A fitted model's guesses (not simulated directly):

Q: What does ML-r²SCAN and r²SCAN+rVV10 give for GaSb3Se6 in P21/m?
A: The optical anisotropy Δn is 0.603.

Q: What does ML-PBEsol+U, on the structure from r²SCAN+U, of the electrons alone, at long wavelengths give for CaFeAs4O12 in Cc?
A: The optical anisotropy Δn is 0.034.

Q: What does ML-r²SCANh, of the electrons alone, at long wavelengths give for orthorhombic SrTiNb4O13 in Cmcm, orthorhombic?
A: The optical anisotropy Δn is 0.092.

Q: What does ML-r²SCANh, of the electrons alone, at long wavelengths give for ZnCdGe2P4 in P-1?
A: The optical anisotropy Δn is 0.047.